Ge8H4O4Hf (space group C2, no. 5); ML-r2SCAN+rVV10; F_vib including zero-point energy at 1000 K -225 meV/atom
FeZnNbMgO6 (space group Cmc21, no. 36); ML-DFT-r2SCAN; F_vib including zero-point energy at 1000 K -206 meV/atom
anti-ThCr2Si2-type BiLa2O2; ML-DFT-r2SCAN; F_vib including zero-point energy at 1000 K -387 meV/atom
Sb4TeWO12 (space group Pmn21, no. 31); ML-r2SCAN+rVV10; F_vib including zero-point energy at 1000 K -229 meV/atom
SnPtYLi (space group Pmmn, no. 59); ML-DFT-r2SCAN; F_vib including zero-point energy at 1000 K -412 meV/atom
MnFe3Se4 (space group P-43m, no. 215); ML-DFT-r2SCAN; F_vib including zero-point energy at 1000 K -413 meV/atom
NpCs2Br6 (space group Fm-3m, no. 225); ML-r2SCAN+rVV10; F_vib including zero-point energy at 1000 K -597 meV/atom
MgAg2SiSe4 (space group I-4, no. 82); ML-DFT-r2SCAN; F_vib including zero-point energy at 1000 K -451 meV/atom
AgSnBiPO6 (space group P21); ML-DFT-r2SCAN; F_vib including zero-point energy at 1000 K -256 meV/atom
La3ZnAlS7 (space group P63); ML-DFT-r2SCAN; F_vib including zero-point energy at 1000 K -364 meV/atom
Ni11Hf6SrP11 (space group P4/mmm, no. 123); ML-DFT-r2SCAN; F_vib including zero-point energy at 1000 K -333 meV/atom
AuCuBa2Sb2 (space group P-6m2, no. 187); ML-DFT-r2SCAN; F_vib including zero-point energy at 1000 K -535 meV/atom
InNaGeO4 (space group Pnma, no. 62); ML-DFT-r2SCAN; F_vib including zero-point energy at 1000 K -223 meV/atom
SbPO3 (space group P21/c, no. 14); ML-r2SCAN+rVV10; F_vib including zero-point energy at 1000 K -210 meV/atom
CaSnO6H6 (space group P21/c, no. 14); ML-DFT-r2SCAN; F_vib including zero-point energy at 1000 K -31 meV/atom
BiTa8 (space group I4/mmm, no. 139); ML-DFT-r2SCAN; F_vib including zero-point energy at 1000 K -464 meV/atom
AlAsSe (space group I4/mmm); ML-r2SCAN+rVV10; F_vib including zero-point energy at 1000 K -377 meV/atom
OsNi3MgLi3O8 (space group P2, no. 3); ML-r2SCAN+U; F_vib including zero-point energy at 1000 K -197 meV/atom
Ni10Sc5Zr3Y2 (space group Pmm2, no. 25); ML-DFT-r2SCAN; F_vib including zero-point energy at 1000 K -403 meV/atom
CrMn2SbO6 (space group P21/m, no. 11); ML-r2SCAN+U; F_vib including zero-point energy at 1000 K -213 meV/atom
RbMgSb (space group P4/nmm); ML-r2SCAN+rVV10; F_vib including zero-point energy at 1000 K -482 meV/atom
Co2Ba (space group Fd-3m, no. 227); ML-DFT-r2SCAN; F_vib including zero-point energy at 1000 K -502 meV/atom
antiperovskite GaFe3C; ML-DFT-r2SCAN; F_vib including zero-point energy at 1000 K -294 meV/atom
BaIrGeBi (space group P4/nmm, no. 129); ML-r2SCAN+rVV10; F_vib including zero-point energy at 1000 K -513 meV/atom